# Surrogate-model predictions for materials that may not exist

[ML-r2SCAN] Hf2OsZn [Fm-3m], (1 1 1) surface plane: work function Φ = 3.85 eV